Learned estimates of DFT results for real and hypothetical materials:

Crystal; Space group; Functional; Shear modulus μ [GPa]
Hf4Ni5Sn4; P-43m; ML-r2SCAN; 77
rhombohedral CdSnCl6; R3; ML-r2SCAN+rVV10; 9.9